crystal, method, result
LiB₃O₅(210)/Y₂MoO₆(100) heterostructure, ML-r2SCAN+rVV10 with HSE06 band edges, conduction-band edge of LiB₃O₅ above that of Y₂MoO₆ 3.5 eV
"NaYS₂(0001)/BaZnF₄(010) heterostructure, lattice match 2", ML-r2SCAN+rVV10 with HSE06 band edges, conduction-band edge of NaYS₂ above that of BaZnF₄ 0.1 eV
triclinic HfZrO₄(110) [baddeleyite (110)]/Bi₂Te₂S(0001) heterostructure, ML-r2SCAN+rVV10 with HSE06 band edges, conduction-band edge of HfZrO₄ above that of Bi₂Te₂S 3.5 eV
P2/c ZnWO4(111) on Pm-3m BaSnO3(100), ML-r2SCAN+rVV10 with HSE06 band edges, conduction-band edge of ZnWO₄ above that of BaSnO₃ 1.0 eV